Output of a DFT surrogate for possibly hypothetical materials

ML-r2SCAN+rVV10 predicts that HoS(100) on NaN3(11-20) (remark: this method failed a lab check) has a work of separation of 0.50 J/m².

ML-r2SCAN+rVV10 gives Ti5Se4(110) on PbSe(110) (remark: this method failed a lab check) a work of separation of 0.63 J/m².

ML-r2SCAN+rVV10 gives BeTe(110) on InGaP2(100) [zincblende (110)] (remark: this method failed a lab check) a work of separation of 1.49 J/m².

ML-r2SCAN+rVV10 gives cubic PbTiO3(110) on InF3(01-12) (remark: this method failed a lab check) a work of separation of 1.40 J/m².

ML-r2SCAN+rVV10 gives Sn(110) on Sr3As4(010) (remark: this method failed a lab check) a work of separation of 0.82 J/m².

ML-r2SCAN+rVV10 gives triclinic HfZrO4(110) [baddeleyite (110)] on Ti(0001) (remark: this method failed a lab check) a work of separation of 2.85 J/m².

ML-r2SCAN+rVV10 predicts that Fm-3m Au(111) on I41/amd ThSiO4(100) (remark: this method failed a lab check) has a work of separation of 0.71 J/m².

ML-r2SCAN+rVV10 predicts that In(110) on RuSb2(110), fit 2 (remark: this method failed a lab check) has a work of separation of 1.29 J/m².

ML-r2SCAN+rVV10 gives LiF(100) on AlGaN2(010) [wurtzite (10-10)] (remark: this method failed a lab check) a work of separation of 0.68 J/m².

ML-r2SCAN+rVV10 gives P21212 As2SO6(001) on P-3m1 La2O3(0001), fit 4 (remark: this method failed a lab check) a work of separation of 0.53 J/m².

ML-r2SCAN+rVV10 gives InGaO3(0001) on InP(110) (remark: this method failed a lab check) a work of separation of 0.92 J/m².

ML-r2SCAN+rVV10 gives Hf3Ge2(111) on NbAs(001) (remark: this method failed a lab check) a work of separation of 4.13 J/m².

ML-r2SCAN+rVV10 gives Fm-3m HfO2(110) on Fd-3m Ge(110) (remark: this method failed a lab check) a work of separation of 1.13 J/m².

ML-r2SCAN+rVV10 predicts that Pt(111) on SrWO4(001) (remark: this method failed a lab check) has a work of separation of 0.74 J/m².

ML-r2SCAN+rVV10 gives CoSn2(101) on ZrSi(111) (remark: this method failed a lab check) a work of separation of 1.92 J/m².

ML-r2SCAN+rVV10 gives Pt2B(10-10) on rhombohedral Al2O3(11-23) (remark: this method failed a lab check) a work of separation of 1.71 J/m².

ML-r2SCAN+rVV10 predicts that Pmc21 AlGaN2(010) [wurtzite (10-10)] on Ibam Ba2ZnBi2(010) (remark: this method failed a lab check) has a work of separation of 1.02 J/m².

ML-r2SCAN+rVV10 predicts that PdTe(0001) on WS2(0001) (remark: this method failed a lab check) has a work of separation of 0.38 J/m².

ML-r2SCAN+rVV10 gives I4/m Hf5Te4(110) on Pmc21 InGaN2(010) [wurtzite (10-10)] (remark: this method failed a lab check) a work of separation of 1.60 J/m².

ML-r2SCAN+rVV10 predicts that BiOCl(001) on Co2Si(001) (remark: this method failed a lab check) has a work of separation of 0.56 J/m².

ML-r2SCAN+rVV10 gives AgScO2(0001) on rhombohedral LaGaO3(01-12), fit 3 (remark: this method failed a lab check) a work of separation of 1.87 J/m².

ML-r2SCAN+rVV10 predicts that P4mm BaTiO3(110) on I41/a SrWO4(101) (remark: this method failed a lab check) has a work of separation of 0.93 J/m².

ML-r2SCAN+rVV10 gives W5Si3(101) on Co2MnSi(110) (remark: this method failed a lab check) a work of separation of 4.51 J/m².

ML-r2SCAN+rVV10 gives MgIn2S4(100) on KTbS2(10-11) (remark: this method failed a lab check) a work of separation of 0.84 J/m².